Estimated by a model fitted to DFT

ML-r²SCAN+rVV10 run on HoHg(110) [Pm-3m]/CoSi(110) [P2_13] junction finished: work of separation = 2.7 J/m²
ML-r²SCAN+rVV10 run on Fm-3m Yb(100) on P63/mcm Zr5Si3(10-10) finished: work of separation = 2 J/m²
ML-r²SCAN+rVV10 run on Nb3B2(111) [P4/mbm]/LaMg(100) [Pm-3m] junction finished: work of separation = 2.8 J/m²
ML-r²SCAN+rVV10 run on ZnAs(100) [Pbca]/LaAlO3(01-12) [R-3c] junction finished: work of separation = 1.4 J/m²
ML-r²SCAN+rVV10 run on film of La(111) on VSi2(0001) (remark: this method has passed no lab check, and failed one on pairs that react) finished: work of separation = 2.8 J/m²
ML-r²SCAN+rVV10 run on BiS2(10-1) [C2/m]/CeO2(111) [Fm-3m] junction finished: work of separation = 0.7 J/m²
ML-r²SCAN+rVV10 run on Nb3B4(101) [Immm]/Fe(110) [Im-3m] junction finished: work of separation = 4.4 J/m²
ML-r²SCAN+rVV10 run on P4/mcc NbTe4(100) on P21/c ZrO2(11-1) (remark: this method failed a lab check: work of separation) finished: work of separation = 0.4 J/m²
ML-r²SCAN+rVV10 run on Cu2SnTe3(010) [Imm2]/ZrSi2(010) [Cmcm] junction finished: work of separation = 1.7 J/m²
ML-r²SCAN+rVV10 run on TbZn(100) [Pm-3m]/Ag3Sn(001) [Pmmn] junction finished: work of separation = 2.4 J/m²
ML-r²SCAN+rVV10 run on Fm-3m NaCl(100) on I4/mmm OsAl2(001) finished: work of separation = 0.3 J/m²
ML-r²SCAN+rVV10 run on I-42d CuAlS2(101) on R-3 BaSnF6(11-20) finished: work of separation = 0.9 J/m²
ML-r²SCAN+rVV10 run on La2O3(0001) [P-3m1]/SrZnF4(112) [I4_1/a] junction finished: work of separation = 1.5 J/m²
ML-r²SCAN+rVV10 run on Nb5Se4(110) [I4/m]/Al(110) [Fm-3m] junction finished: work of separation = 1 J/m²
ML-r²SCAN+rVV10 run on Rh(001) on B-ended Ta2B(001) (CuAl2 structure) (remark: this method has passed no lab check, and failed one on pairs that react) finished: work of separation = 5.6 J/m²
ML-r²SCAN+rVV10 run on La4Ti3O12(0001) [R-3]/Al2O3(0001) [R-3c] junction finished: work of separation = 2.2 J/m²